a-(Y2O3)0.342(MgO)0.577(ZrO2)0.081 was studied in ML-r²SCAN (remark: a learned potential made the glass), where its static dielectric constant equals 16.2. a-(GeO2)0.58(ZrO2)0.42 was studied in ML-r²SCAN (remark: a learned potential made the glass), where its static dielectric constant equals 12.1. a-(In2O3)0.389(SiO2)0.5(ZrO2)0.111 was studied in ML-r²SCAN (remark: a learned potential made the glass), where its static dielectric constant equals 11.6. amorphous Ba63Pb37 oxide was studied in ML-r²SCAN (remark: a learned potential made the glass), where its static dielectric constant equals 15.5. amorphous Zr46La30Ge16Ta8 oxide was studied in ML-r²SCAN (remark: a learned potential made the glass), where its static dielectric constant equals 20.9. a-(In2O3)0.418(ZnO)0.369(SnO2)0.213 was studied in ML-r²SCAN (remark: a learned potential made the glass), where its static dielectric constant equals 15.5. Within ML-r²SCAN, a-Ga59C20N21 (2.938 g/cc) (remark: a learned potential made the glass) is found to have a static dielectric constant of 16.2. a-Sr0.63Ta0.37O0.964N0.394 was studied in ML-r²SCAN (remark: a learned potential made the glass), where its static dielectric constant equals 14.0. Within ML-r²SCAN, a-Ge46Sb12Te34Se8 (remark: a learned potential made the glass) is found to have a static dielectric constant of 31.3. Within ML-r²SCAN, a-(Ta2O5)0.537(TiO2)0.248(Bi2O3)0.116(BaO)0.099 (remark: a learned potential made the glass) is found to have a static dielectric constant of 21.5. a-Te67S33 was studied in ML-r²SCAN (remark: a learned potential made the glass), where its static dielectric constant equals 29.6. Within ML-r²SCAN, amorphous Hf83Ta11Sn6 oxynitride with 15% N (remark: a learned potential made the glass) is found to have a static dielectric constant of 20.9. amorphous In22Ge10As12S56 was studied in ML-r²SCAN (remark: a learned potential made the glass), where its static dielectric constant equals 13.5. a-Si0.8B0.2O0.653N0.831 was studied in ML-r²SCAN (remark: a learned potential made the glass), where its static dielectric constant equals 5.97. a-Al0.72Lu0.28O0.6N0.6 was studied in ML-r²SCAN (remark: a learned potential made the glass), where its static dielectric constant equals 12.0. Within ML-r²SCAN, amorphous In96Ga4 oxide (remark: a learned potential made the glass) is found to have a static dielectric constant of 15.9.